NaHf<sub>3</sub>As<sub>4</sub> in P6<sub>3</sub>mc by ML-r2SCAN => formation energy -1.04 eV/atom
PrAlO<sub>3</sub> (01-12) on a FeNi (001) substrate by ML-r²SCAN+rVV10 (remark: this method failed a lab check) => work of separation 2.14 J/m²
ordered Mg<sub>0.75</sub>Zn<sub>0.25</sub>O in Pm-3m, Hf<sub>Zn</sub> defect by ML-HSE06 (remark: further charges may be stable) => transition level above valence band (+1/0) 4.09 eV
InFeSb in F-43m, (111) surface by an ML model of the study of adsorption in HSE06+D4 (starting from r²SCAN+rVV10's structures) => adsorption energy of S by HSE06+D4 -0.94 eV
Zn0.25Cd0.75Se/InAs0.6875P0.3125 on InP(001) by ML-HSE06 with spin–orbit coupling (remark: this method failed a lab check) => electron barrier from the first layer into the second -0.13 eV
Tb<sub>3</sub>V<sub>3</sub>Ga<sub>4</sub>Cu<sub>3</sub>H<sub>8</sub> in P4/nmm by ML-PBEsol (remark: 4f levels left out) => estimated band gap 0.00 eV
Hg<sub>0.3125</sub>Cd<sub>0.25</sub>Mg<sub>0.4375</sub>S/Hg<sub>0.625</sub>Zn<sub>0.375</sub>S heterojunction, strained to GaAs (001) by ML-HSE06 with spin–orbit coupling (remark: this method failed a lab check) => hole barrier from the first layer into the second -0.46 eV
Ca4Ge3TiO12 in P4/mmm by ML-HSE06 => estimated band gap 3.88 eV
MgCd<sub>2</sub>Sb<sub>2</sub> in Pm by ML-HSE06 => estimated band gap 0.29 eV
NaNdSe<sub>2</sub> in R-3m, (0001) surface by ML-r²SCAN+rVV10 => surface energy 0.53 J/m2
copper(I) tetrathiomolybdate in P-42m, Al<sub>Mo</sub> defect, growth conditions giving the lowest defect formation energy by ML-r²SCAN+rVV10 with HSE06 band edges (remark: further charges may be stable) => formation energy with Fermi level in mid gap 1.69 eV
amorphous strontium silicon tantalum oxide (Si/(Sr+Si+Ta) = 0.27, Ta/(Sr+Si+Ta) = 0.17) by an ML model of a learned potential => density 4.69 g/cm³